formula  space group  case  method  remark  result
crystalline NbScN2 on amorphous SiO2  -  -  ML-DFT-r2SCAN  a learned potential made the glass  work of separation with slabs frozen at the interface geometry 1.10 J/m^2
monolayer ZrS2 on Cr(110)  -  -  ML-r2SCAN+rVV10  -  unrelaxed interfacial cleavage energy 2.90 J/m^2
Ge<sub>18</sub>Sb<sub>18</sub>As<sub>11</sub>Te<sub>41</sub>Se<sub>12</sub> glass  -  -  ML-r2SCAN+D3  a learned potential made the glass  E<sub>form</sub> 0.01 eV/atom
Cr<sub>4</sub>N  Cmce  -  ML-DFT-r2SCAN  -  bulk elastic modulus 119 GPa
RuCa<sub>4</sub>  Ibam  (121) slab  ML-r2SCAN+rVV10  -  workfunction 2.80 eV
dibarium trisilicate  P2<sub>1</sub>/c  -  ML-r2SCAN+rVV10  -  predicted VBM–CBM gap 5.08 eV
CdAg<sub>2</sub>SiTeSe<sub>3</sub>  Cm  P incorporated on the Se sublattice (P<sub>Se</sub>)  ML-r2SCAN+rVV10 with HSE06 band edges  further charges may be stable  charge-state transition level (-/0) referenced to the VBM 0.45 eV
Ti<sub>2</sub>SnO<sub>6</sub>  Pbcn  (210) slab  ML-DFT-r2SCAN  -  surface formation energy 1.24 J/m^2
amorphous SiO2/HfO2 with an oxide layer of 50% Ho and 50% W  -  -  ML-DFT-r2SCAN  a learned potential made the glass; this method failed a lab check; the HfO2 is largely crystalline  shift in threshold voltage -0.187 V
AuNi<sub>12</sub>Mn<sub>3</sub>  P4/mmm  (111) slab  ML-DFT-r2SCAN  -  workfunction 4.63 eV
CsGaSi3P4  P-62m  Sr_{Cs}  ML-DFT-HSE06  further charges may be stable  charge-state transition level (-/0) referenced to the VBM 1.69 eV
86GeO<sub>2</sub>–7SiO<sub>2</sub>–4ZnO–3TiO<sub>2</sub> glass (mol%)  -  -  ML-DFT-r2SCAN  a learned potential made the glass  low-frequency dielectric constant 5.85